# Approximate values from a learned model for known or invented materials

We ran an ML model of a dielectric-dependent hybrid + spin-orbit coupling on the LaGaO3–CaSnO3 heterointerface, coherently strained to (001)-oriented KTaO3 (remark: this method failed a lab check) and found that its CBO (CaSnO3 relative to LaGaO3) is -1.39 eV.
We ran ML-DFT (r2SCAN) on tetragonal Mg1 O5 Te2(1 0 0) (P42/nbc, tetragonal) (from the bulk band edges) and found that its valence band maximum below the vacuum level is 7.08 eV.
When Re16C4NO3 (C2/m) is calculated with ML-DFT (r2SCAN), the estimated band gap is 0.00 eV.
We ran ML-DFT (r2SCAN) on cubic Ir1 Ni1 Rh6 (Fm-3m, cubic) and found that its heat of formation is 0.01 eV per atom.
When tetragonal Cu1 Ni4 Pt4 (I4/mmm, tetragonal) is calculated with ML-DFT (r2SCAN), the heat of formation is -0.09 eV per atom.
We ran ML-DFT (r2SCAN) on paired Sn-on-K and K-on-Sn antisites in trigonal Al3 K1 P4 Sn1 (P3m1, trigonal) (charge: 0) and found that its antisite pair formation energy (nearby sites) is 1.90 eV.
We ran ML-r2SCAN+rVV10 on KRb40Cu7I32 (P1) and found that its effective mass of holes is 15.3 mₑ.
When orthorhombic N4 Nb2 Th1 V1 (Imm2, orthorhombic) is calculated with ML-DFT (r2SCAN), the estimated band gap is 0.00 eV.
We ran ML-DFT (r2SCAN) on orthorhombic Ba3 Na1 O20 Si6 Y3 (Ama2, orthorhombic) and found that its effective mass of holes is 12.6 mₑ.
When Zr2Ga on AlP(001) is calculated with ML-DFT (r2SCAN), the specific interface energy γi is -0.02 J/m^2.
When amorphous SiO2/HfO2 with an oxide layer of Ac is calculated with ML-DFT (r2SCAN) (remark: a learned potential made the glass; this method failed a lab check; the HfO2 is largely crystalline), the gate threshold voltage shift is -0.599 V.
When amorphous Sr0.9Al0.1O1.05 on 4H-SiC is calculated with ML-r2SCAN with hybrid band edges (remark: a learned potential made the glass; this method failed a lab check), the electron injection barrier is -0.41 eV.
When R-3m RbHoO2(10-14) on Pnma SnSe(100) is calculated with ML-r2SCAN+rVV10 with HSE06 band edges (remark: 4f levels left out), the VBO (RbHoO2 relative to SnSe) is -1.80 eV.
We ran ML-r2SCAN+rVV10 on bilayer AgBiP2Se6 (remark: this method failed a lab check) and found that its W_sep is 0.262 J/m^2.
When K2O (111) grown on BaF2 (110), coincidence cell 2 is calculated with ML-r2SCAN+rVV10 (remark: this method failed a lab check), the ideal work of separation is 0.52 J/m^2.
We ran ML-r2SCAN+rVV10 on Pd(111) on ReB2(10−10) (rhenium diboride structure) (remark: this method failed a lab check) and found that its ideal work of separation is 4.72 J/m^2.
We ran ML-r2SCAN+rVV10 on orthorhombic Np(1 1 0) (Cmme, orthorhombic) and found that its work function is 3.65 eV.
When non-crystalline Zn0.73Sn0.15La0.12O1.21 is calculated with ML-r2SCAN+rVV10 (remark: a learned potential made the glass), the volumetric mass density is 5.97 g/cm^3.
We ran ML-r2SCAN+rVV10 on the interface between Sn (100) and ZrO2 (111) (baddeleyite structure) (remark: this method failed a lab check) and found that its ideal work of separation is 0.52 J/m^2.
When LaCu2 (10-11) grown on monoclinic HfO2 (10-1) is calculated with ML-r2SCAN+rVV10 (remark: this method failed a lab check), the ideal work of separation is 1.67 J/m^2.
We ran ML-r2SCAN+rVV10 with HSE06 band edges on Pt(001) on C(110) (diamond structure) and found that its n-type Schottky barrier is 3.99 eV.
When orthorhombic Au1 Mg2 Y1 (Cmcm, orthorhombic) is calculated with ML-DFT (r2SCAN), the electron-phonon resistivity at 300 K is 26.2 μΩ cm.
When the GdSi/ZnO (0001) metal-semiconductor junction is calculated with ML-DFT (r2SCAN), the specific interface energy γi is -4.18 J/m^2.
We ran ML-DFT (r2SCAN) on non-crystalline Si0.74Y0.21Ti0.05O1.9 (remark: a learned potential made the glass) and found that its ΔE_form is -3.10 eV per atom.